Neural-network predictions:

| Crystal | Space group | Functional | Estimated band gap [eV] |
|---|---|---|---|
| BaKV2O8 | P-1 | ML-r2SCAN meta-GGA | 1.72 |
| Sr2MgPd3As4 | P-4m2 | ML-r2SCAN meta-GGA | 0.00 |